Machine-learning estimates for possibly hypothetical materials (not first-principles results)

[ML-r2SCAN] LaSrSbO (space group P4/nmm): electron effective mass along [001] = 1.54 m_e
[ML-r2SCAN] CaRa2Ge2O7 (space group Cmc2_1): electron effective mass along [001] = 0.42 m_e